Surrogate-model predictions

surrogate HSE06 gives a complex of a Ti_Zn substitution and Zr in place of one Zn atom in wurtzite ZnO (remark: shallow levels aren't counted) a +4/+3 thermodynamic level (from VBM) of 1.48 eV.
ML-HSE06 predicts that a nearest-neighbor pair of Fe substituting for Al and Ca at an Al site in wurtzite AlN in P63mc has a binding energy for Ca_Al(-1) + Fe_Al(0) → Ca_Al–Fe_Al(-1) of 0.16 eV.
estimated HSE06 predicts that Mo occupying one Ga site adjacent to the N-on-O substitution in β-Ga2O3 in C2/m (remark: shallow levels aren't counted) has an energy of the 0/-1 transition above the valence band top of 3.9 eV.
surrogate HSE06 predicts that the Hf_Si-Nb_Si complex in orthorhombic Si2N2O has a fixed-charge binding energy for Hf_Si(0) + Nb_Si(0) → Hf_Si–Nb_Si(0) of 0.31 eV.